Approximate values from a learned model for known or invented materials (not simulated directly):

[ML-r²SCAN, quasi-harmonic to first order] tetragonal Ta4Ir5As5 (I-4, tetragonal): average linear CTE at 300 K (r2SCAN) = 5.2 10⁻⁶/K
[ML-r²SCAN+rVV10 with HSE06 band edges] InGaN2(010) [wurtzite (10-10)]/GeS(001) heterojunction: hole barrier from InGaN2 into GeS = -1.14 eV
[ML-r²SCAN+rVV10] Cr3TeS5 (Pmn21): shear modulus of elasticity = 29.1 GPa
[ML-r²SCAN with HSE06 band edges] LiAl3As2Se2 (Pnma), Si on Al's site (remark: further charges may be stable): (+/0) defect level above the top of the valence band = 2.15 eV
[ML-r²SCAN+rVV10 with HSE06 band edges] monolayer MoSSe (S side down) on ZrC(100) (remark: this method failed a lab check): n-type Schottky barrier height = 0.13 eV
[ML-r2SCAN meta-GGA] Ni2ZnGe3 (P-4m2), neutral Ni vacancy, Ni-rich: formation energy E_f = 1.28 eV
[ML-r²SCAN+rVV10] BaNiO3(10-10)/polar orthorhombic ZrO2(100) (remark: this method failed a lab check): work of separation per unit area = 0.97 J/m²
[an ML model of the study of a defect (r²SCAN+rVV10, against HSE06's band edges)] orthorhombic Al2CS (Pna21, orthorhombic), substitutional B impurity at the C site (BC) (remark: further charges may be stable): energy of formation of the defect with the Fermi energy at the gap centre, in the growth limit that favours it = 1.71 eV
[ML-HSE06 hybrid DFT] tetragonal CsAgO (I4/mmm, tetragonal), substitutional C impurity at the O site (CO) (remark: further charges may be stable): (0/-) defect level above the top of the valence band = 2.48 eV
[ML-r²SCAN+rVV10] tetragonal Ga4Fe2CuRh (P4mm, tetragonal): predicted band gap Eg = 0.00 eV
[ML-r2SCAN meta-GGA] orthorhombic Co7Zn4Si (Immm, orthorhombic): enthalpy of formation = -0.05 eV atom⁻¹
[ML-r2SCAN meta-GGA] rhombohedral Sr2AlRuO6 (R-3m, rhombohedral): hole effective mass mh* = 2.85 m_e
[ML-r2SCAN meta-GGA] orthorhombic SrBr2(100) surface (Pnma, orthorhombic): ionization potential (IP) = 7.19 eV
[ML-r²SCAN+rVV10 with HSE06 band edges] NdOBr(001)/ScN(100) heterojunction (remark: 4f levels left out): hole barrier from NdOBr into ScN = -3.79 eV
[ML-r²SCAN with HSE06's shift] a-Sr0.95Nb0.05O1.075 (remark: a learned potential made the glass; this method failed a lab check): predicted Tauc gap = 3.77 eV
[ML-r2SCAN meta-GGA] ReZn8 (I4/mmm), (103) surface: work function φ = 4.27 eV
[ML-r²SCAN+rVV10] monoclinic Rb2WS4(11-2) surface (C2/m, monoclinic), from the bulk band edges: ionization potential (IP) = 5.65 eV
[ML-r2SCAN meta-GGA] hexagonal Y7P3(10-12) surface (P63mc, hexagonal): surface energy σ = 1.11 J/m²
[ML-r²SCAN with HSE06's shift] amorphous Sb9As16Ga11Se64 (remark: a learned potential made the glass; this method failed a lab check): predicted Tauc gap = 1.46 eV
[ML-r2SCAN meta-GGA] CoIn2 deposited on 6H-SiC(000-1): γ_int = 1.43 J/m²
[ML-r2SCAN meta-GGA] a-Si0.82K0.09Hf0.09O1.865 (remark: a learned potential made the glass): static k value = 5.04
[ML-r²SCAN+rVV10] 1L-SnO/RuO2(110) interface: Wad (unrelaxed) = 1.58 J/m²
[ML-r²SCAN+rVV10] a-H6Hf43O9Si42 (ρ = 1.530 g/cm³) (remark: a learned potential made the glass): ΔE_form = -0.71 eV atom⁻¹
[ML-HSE06 hybrid DFT] Sr3(BO3)As (P63/mmc), (0001) surface, from the bulk band edges: ionization potential (IP) = 5.82 eV
[ML-r²SCAN+rVV10 with HSE06 band edges] Ta3Al2C(100)/Ag2BaS2(10-11) stack (remark: this method failed a lab check): n-type Schottky barrier height = 0.08 eV
[ML-HSE06 with spin-orbit coupling where it matters, over all directions] monoclinic PtTi2O6 (C2/c, monoclinic): electron band mass = 1.11 m_e
[ML-r2SCAN meta-GGA] AgBiO2 (Pca21): enthalpy of formation = -0.84 eV atom⁻¹
[ML-r²SCAN and r²SCAN+rVV10] rhombohedral NaAlSe2 (R3, rhombohedral): ε_inf = 4.27
[ML-r2SCAN meta-GGA] rhombohedral Pd2PtCu6 (R3m, rhombohedral): plasma energy = 5.71 eV
[ML-r²SCAN+rVV10 with HSE06 band edges] monolayer MoSe2 on Zn(0001) (remark: this method failed a lab check): n-type Schottky barrier height = 0.57 eV
[ML-r²SCAN+rVV10] monoclinic RbTl2SeF (P21/m, monoclinic): predicted band gap Eg = 1.29 eV
[an ML model of the study of a defect (r²SCAN, against HSE06's band edges)] monoclinic HfO2 (P21/c, monoclinic), interstitial H (H_i) (remark: further charges may be stable): energy of formation of the defect with the Fermi energy at the gap centre, in the growth limit that favours it = 1.08 eV